| Formula | Space group | Case | Method | Remark | Result |
|---|---|---|---|---|---|
| monoclinic InCoO3 | Cm | Co(i) | ML-HSE06 | further charges may be stable | transition level above valence band (+1/0) 2.36 eV |
| trigonal Rb2Pu(PO4)2 | P-3 | - | ML-r2SCAN+U | - | bulk modulus 43.4 GPa |
| β-Al0.5In0.5GaO3/β-Al1.25In0.5Ga0.25O3 on β-Al0.25In0.25Ga1.5O3(010) | - | - | an ML model of a dielectric-dependent hybrid + spin-orbit coupling | this method failed a lab check | hole barrier from the first layer into the second 0.35 eV |
| triclinic Cr8O21 | P-1 | - | ML-HSE06 | - | electronic permittivity 3.88 |
| I-42d CuInTe2(001) on R-3m Bi2Se3(0001) | - | - | ML-r2SCAN+rVV10 | this method failed a lab check | work of separation 0.20 J/m² |
| I-42m Cu2ZnGeSe4 (101)/R-3c Al2O3 (11-23) junction | - | - | ML-r2SCAN+rVV10 with HSE06 band edges | - | valence offset (film less substrate) 2.86 eV |
| GaP (110) covered by ErAu2 | - | - | ML-r2SCAN with HSE06 band edges | this method failed a lab check; 4f levels left out | electron barrier 1.16 eV |
| Sr3AlAs3 | Pnma | - | ML-r²SCAN | - | electronic permittivity by r2SCAN 8.02 |
| H12C12N2O7 | Pna21 | - | ML-r²SCAN | - | mean electron mass 9.0 m_e |
| amorphous P26Sb25Ge10Se39 | - | - | ML-r2SCAN+rVV10 | a learned potential made the glass | density 4.65 g/cm³ |
| monoclinic BaCd3Sc2Si2O10Cl2 | C2 | - | ML-HSE06 | - | predicted band gap 4.55 eV |
| orthorhombic BaThMn12Ga5Ag2 | Immm | - | ML-r²SCAN | - | bulk modulus 67 GPa |
| HoOs2 | P63/mmc | - | ML-r²SCAN | - | plasma frequency 3.95 eV |
| Y6PuO12 | R-3 | (11-20) surface, from the bulk band edges | ML-r2SCAN+U | - | ionization energy 4.16 eV |
| monoclinic Ba2Ti3O8 | C2/m | - | ML-r2SCAN+U | without LO-TO splitting | top optical phonon 686 cm-1 |
| CaBiAuSe3 | P21/m | at 300 K | ML-r2SCAN+rVV10 | - | isotopically pure lattice thermal conductivity 0.88 W/(m K) |